compound & space group & case & functional & remark & E$_{vac}$ − E$_{VBM}$ [eV] \\
\hline
Sc$_2$SrTe$_4$ & I4/m & (310) surface plane & ML-DFT (r2SCAN) & - & 5.2 \\
Tm$_2$SrO$_4$ & P2$_1$2$_1$2$_1$ & (001) surface plane & ML-DFT (r2SCAN) & 4f levels left out & 5.2 \\
AlYSe$_3$ & Pnma & (001) surface plane & ML-r2SCAN+rVV10 & - & 6.2 \\
Pt$_2$Sr$_3$O$_6$ & C2/c & (011) surface plane & ML-DFT (r2SCAN) & - & 3.5 \\
K2Li2ThTe4 & P42/nmc & (103) surface & ML-r2SCAN+rVV10 & - & 4.6 \\
trisodium phosphate (Na$_3$PO$_4$) & Pmn2$_1$ & (110) surface plane & ML-r2SCAN+rVV10 & - & 4.7 \\
Ba4TeSe3 & R3m & (11-20) surface & ML-DFT (r2SCAN) & - & 4.4 \\
MoO$_5$As & P4/n & (001) surface plane & ML-r2SCAN+rVV10 & - & 6.8 \\
S$_5$H$_4$ & Cm & (100) surface plane & ML-r2SCAN+rVV10 & - & 5.8 \\
Zn$_2$Ba$_5$Se$_7$ & Cmc2$_1$ & (110) surface plane & ML-DFT (r2SCAN) & - & 4.6 \\
Ga$_2$Mg$_3$N$_4$ & P3 & (01$\bar{1}$1) surface plane & ML-DFT (r2SCAN) & - & 3.9 \\
MnBr2 & P-3m1 & (0001) surface & ML-r2SCAN+rVV10 & - & 6.7 \\